Throughout this document, values are a machine-learned model's estimates of what the named functional would produce, not calculations or measurements. Some random noise has been added.

Applied to the Pd–Y complex (Pd_{Ge}–Y_{Ge}) in zinc-blende Si0.5Ge0.5 (an ordered alloy), ML-predicted DFT-HSE06 gives the binding energy Eb for neutral defects (positive = bound) as 1.4 eV.
For the V3Ge/Si(110) interface with the Cl_i defect (remark: an idealized interface), ML-predicted DFT-r2SCAN gives the segregation energy (best interface site versus semiconductor bulk, negative values favour pile-up) as about -3.3 eV.
ML-predicted DFT-HSE06 | a native O interstitial next to Cl in an interstitial position in α-quartz GeO2 (#152) | E_bind (isolated defects minus complex) for neutral defects | about 1.0 eV
[ML-predicted DFT-HSE06] The binding energy (> 0 is attractive) for neutral defects for Si-site C neighboring Zn in an interstitial position in zircon-type hafnium orthosilicate is about 2.46 eV.
